Estimates, from a fitted model

For each compound: ML-estimated C11 [gigapascals]; ML-estimated formation enthalpy [eV/atom]; ML-estimated compression modulus [GPa]; ML-estimated Debye temperature [K]
AlFO (space group P41212): 231 -3.72 128 794
Mo3Sb4.95Te2.05: 177 -0.19 106 284
F: 6.3 -0.22 4.01 157
Ca3Si7: 118 -0.34 63 465
Ca0.75Sr0.25 (space group P63/mmc): 25.9 -0.03 16.5 201
NiPb (space group P213): 124 -0.02 91 200
Lu2O7Te2 (space group Fd-3m): 151 -2.44 94 312
F3LiZn: 136 -2.86 79 464
Si0.8Co6.1304Fe0.1896V0.88: 281 -0.20 205 484
Ca0.58Y0.42F2.36: 155 -4.34 86 447
YCo: 117 -0.17 78 292
Ga3LaP4 (space group F-43m): 126 -0.74 79 372
LiCdF3: 129 -2.69 69 361
In3Zr: 146 -0.36 79 293
Ce0.9Tb0.1Ru4Sb12: 177 -0.36 97 269
O20V5Y2Yb3: 241 -3.16 140 439